# A fitted model's guesses for known or invented materials (not simulated directly)

According to ML-r2SCAN and r2SCAN+rVV10, monoclinic GeTe (C2) has a static permittivity of 32.2.

At the ML-DFT (r2SCAN) level, a solid solution of oxygen in tantalum at a temperature of 550 K shows a free energy of segregation to grain boundaries of -1.39 eV.

According to ML-r2SCAN+rVV10, V(Cl)^0 in cubic Cs2NaAlCl6 (Fm-3m) (Cl-rich regime) has a defect formation energy of 4.27 eV.

According to ML-r2SCAN+U+rVV10, monoclinic KTl2CrCl6 (P2_1/c) has an energy of formation of -1.50 eV per atom.